ML estimates for real and hypothetical materials:

[ML-r²SCAN] C5Ta6 (Pmmm), (310) surface plane: Ead of O using r²SCAN = -1.7 eV
[ML-r2SCAN with HSE06 band edges] YSi on top of CdS(000-1) (remark: this method failed a lab check): n-type SBH = 0.1 eV
[ML-r2SCAN+rVV10 with HSE06 band edges] Be2Li3MgP3 (I4mm), phosphorus-site vacancy (VP) (remark: further charges may be stable): charge-state transition level (+/0) referenced to the VBM = 1.6 eV
[ML-r2SCAN with HSE06 band edges] Al3F12LiRb2 (R-3m), antisite aluminum on the lithium sublattice (AlLi), defect formation energy minimized over growth conditions (remark: further charges may be stable): formation energy for EF in the middle of the band gap = -1.7 eV
[ML-r2SCAN on a learned potential's paths] Be2CN2O (Pna21), oxygen vacancy diffusion, ion charge: -2, path: the easiest: migration energy ΔEm = 3.0 eV
[ML-r²SCAN] a-HfO2–crystalline Nb3MoN4 interface, interfacial oxygen 2 nm⁻² (remark: a learned potential made the glass; this method failed a lab check): EWF = 4.4 eV
[ML-r²SCAN] AlBiGa2O6 (C2/c), (110) surface plane, from the bulk band edges: E_vac − E_VBM = 6.7 eV
[ML-r²SCAN] amorphous Si75Sc17La8 oxide (remark: a learned potential made the glass): predicted band gap (tail states included) = 4.4 eV
[ML-r2SCAN+rVV10] CuSbS3 (R-3), at 300 K: lattice thermal conductivity without isotope scattering = 13 W m-1 K-1
[an ML model of a dielectric-dependent hybrid + spin-orbit coupling] KTa0.25Nb0.75O3/KTaO3 on KNbO3(001) (remark: this method failed a lab check): electron barrier from KTa0.25Nb0.75O3 into KTaO3 = 0.6 eV
[ML-r2SCAN+rVV10] amorphous 48.1SiO2–15.8B2O3–25.3ZrO2–10.8Al2O3 (mol%) (remark: a learned potential made the glass): formation energy = -3.0 eV per atom
[ML-r²SCAN] C2Hf7HgSi2Zn2 (P3m1): predicted bandgap energy = 0.0 eV
[ML-r2SCAN with HSE06 band edges] ZrIr3 on top of CdS(10-10) (remark: this method failed a lab check): n-type SBH = 0.1 eV
[ML-r2SCAN+U] AlMgO4Rh (Imma), (011) surface plane: surface energy σ = 2.0 J/m2
[ML-r2SCAN+rVV10 with HSE06 band edges] orthorhombic CsPbBr3(010) covered by trigonal La2O2S(01-11): hole barrier from La2O2S into CsPbBr3 = -0.9 eV
[ML-r2SCAN, quasi-harmonic to first order] BiLiOS (Pca21): r²SCAN orientation-averaged coefficient of linear thermal expansion at room temperature = 20 10⁻⁶/K
[ML-r2SCAN+rVV10] orthorhombic Sr2Si(010)/orthorhombic ScSi(001) stack, fit 4 (remark: this method failed a lab check): work per unit area to separate the interface into two free surfaces = 1.5 J/m2
[ML-r²SCAN] Y3Mg2Cu10Pt21 (R-3m): ΔEf = -0.5 eV per atom
[ML-RPBE] Ba5Ga5Sn (P-6m2), (10-13) surface plane: C adsorption energy (RPBE) = 3.1 eV
[ML-r2SCAN+rVV10 with HSE06 band edges] bcc Nb(110)/tetragonal AcOCl(001) interface (remark: this method failed a lab check): n-type SBH = 1.4 eV
[ML-r²SCAN] Sr5Ge3 on InGaP2(001): energy per unit interface area = -0.8 J/m2
[ML-r²SCAN] a-SiO2/a-HfO2 (oxide layer: 50% Al + 50% Na) (remark: a learned potential made the glass; this method failed a lab check; the HfO2 is largely crystalline): Vth change = -0.85 V
[ML-r2SCAN+rVV10] amorphous 71.8SiO2–18.6B2O3–9.6La2O3 (mol%) (remark: a learned potential made the glass): Young modulus = 54 GPa
[ML-r²SCAN] N3O2Ti6 (C2/m), (131) surface plane: work function Φ = 2.8 eV